Estimated by a model fitted to DFT

- zinc-blende InP, nearest-neighbour pair of one Nb atom in place of a host In atom and substitutional Ag on the In site: ML-HSE06 binding energy, neutral complex from neutral partners 2.21 eV
- germanium, Si_Ge-N_i pair: estimated HSE06 energy released by the reaction Si_Ge(0) + N_i(+1) → Si_Ge–N_i(+1) 0.5 eV
- bixbyite In2O3 (Ia-3), Be_In substitutional defect as a nearest neighbour of the Fe_i defect: estimated HSE06 binding energy of the complex formed via Be_In(0) + Fe_i(+3) → Be_In–Fe_i(+3) 1.74 eV
- α-Al2O3, complex of copper at an aluminum site and a Sn_Al substitution: ML-HSE06 binding energy (positive if they attract) (between neutral defects) 5.16 eV
- monoclinic ZrO2, Ge on the Zr sublattice with In substituting for Zr as its nearest neighbour: surrogate HSE06 binding energy (positive if they attract) (Ge_Zr(0) + In_Zr(-1) → Ge_Zr–In_Zr(-1)) 0.2 eV
- 4H-SiC, Cl_C substitutional defect and Ti occupying one Si site side by side: estimated HSE06 energy gain upon Cl_C(-1) + Ti_Si(0) → Cl_C–Ti_Si(-1) 1.51 eV
- zinc-blende GaAs, Ba_Ga-Nb_Ga pair: ML-HSE06 energy released by the reaction Ba_Ga(-1) + Nb_Ga(0) → Ba_Ga–Nb_Ga(-1) 0.14 eV
- baddeleyite-type HfO2, Li_i interstitial beside interstitial hydrogen: ML-predicted HSE06 binding energy for E_F pinned at mid-gap -0.09 eV
- diamond, Ge on C's site next to a vacancy of C: ML-HSE06 binding energy associated with Ge_C(0) + v_C(-1) → Ge_C–v_C(-1) 6.71 eV
- anatase TiO2 (I41/amd), Y on the Ti site beside Na on the Ti site: ML-HSE06 binding energy with the Fermi level at the host's own trapped hole's level 0.03 eV
- alpha-quartz GeO2 (P3121), complex of As at a Ge site and Zn substituting for Ge: ML-predicted HSE06 binding energy (positive if they attract) (As_Ge(+1) + Zn_Ge(+1) → As_Ge–Zn_Ge(+2)) -0.02 eV
- wurtzite GaN, nearest-neighbour pair of one Br atom in place of a host N atom and an extra Cl atom between lattice sites: ML-estimated HSE06 Fermi-level-dependent binding energy at the conduction band's bottom 0.7 eV
- wurtzite AlN, complex of Cl at an interstitial site and the Mg-on-Al substitution at nearest-neighbour separation: ML-HSE06 binding energy for all-neutral constituents 3.61 eV
- Hf0.5Zr0.5O2 in hafnia's polar orthorhombic form, with Hf and Zr in alternate (001) planes, calcium at a zirconium site next to a lithium atom at an interstitial site: ML-HSE06 fixed-charge binding energy (q = -3) 0.13 eV
- Cu2O (Pn-3m), nearest-neighbor pair of Ge replacing a Cu atom and Fe at a Cu site: estimated HSE06 binding energy (positive if they attract) (Fermi level at the conduction band's bottom) 0.15 eV
- bixbyite Sc2O3, Nb_Sc substitutional defect as a nearest neighbour of one Cu atom in an interstitial position: ML-predicted HSE06 fixed-charge binding energy for Nb_Sc(0) + Cu_i(+1) → Nb_Sc–Cu_i(+1) 0.57 eV
- hexagonal La2O3, nearest-neighbor pair of a N interstitial and Ge on the La site: surrogate HSE06 binding energy associated with Ge_La(+1) + N_i(+1) → Ge_La–N_i(+2) 0.71 eV
- silicon, Pd_Si substitution beside germanium replacing a silicon atom: surrogate HSE06 binding energy of the complex formed via Ge_Si(0) + Pd_Si(-1) → Ge_Si–Pd_Si(-1) 0.01 eV
- β-Si3N4, Ba_Si-Ca_Si complex: surrogate HSE06 neutral complex dissociation energy 2.32 eV
- CuAu-type InGaAs2, Ti_Ga-Na_i complex, an ordered alloy: ML-estimated HSE06 binding energy when E_F lies at the valence band's top -0.27 eV
- α-quartz SiO2 (P3221), complex of copper replacing a silicon atom and a sulfur atom occupying an oxygen site: surrogate HSE06 pair binding energy for a Fermi level at mid-gap 3.22 eV
- zinc-blende GaSb, 1NN complex of an extra Li atom between lattice sites with O at a site normally held by Sb: ML-estimated HSE06 binding energy (positive if they attract) (between neutral defects) 1.07 eV
- InGaZnO4 (P2/m), complex of substitutional Li on the Zn sublattice and Y substituting for In, an ordered alloy: ML-predicted HSE06 fixed-charge binding energy (q = -1) 0.05 eV
- hexagonal BN, Ca on the B site paired with an extra, interstitial Co atom: estimated HSE06 binding energy in the neutral charge state 4.71 eV